Machine-learning estimates, not calculations

1. ferroelectric orthorhombic HfO₂, scandium–sodium complex (Sc(Hf)–Naᵢ): estimated HSE06 pair binding energy for neutral pair from neutral constituents (positive if bound) 5.44 eV